Estimated by a model fitted to DFT

Calculations on P63/mmc Ta3AlC2(0001) with a P63/mmc Ti2AlN(0001) overlayer with ML-estimated r2SCAN+rVV10 yield a work of separation of 5.78 J/m².

With ML-estimated r2SCAN+rVV10, we obtain for Pm-3m TmTl(111) with a Fm-3m Cu(110) overlayer a work of separation of 2.51 J/m².

With ML-estimated r2SCAN+rVV10, we obtain for Fm-3m Na2S(111) with a Pnma ZrGe(001) overlayer (remark: this method failed a lab check: work of separation) a work of separation of 0.7 J/m².

With ML-estimated r2SCAN+rVV10, we obtain for P-62m Pd2Ge(10-10) with an I4/m Ti5Se4(100) overlayer a work of separation of 1.31 J/m².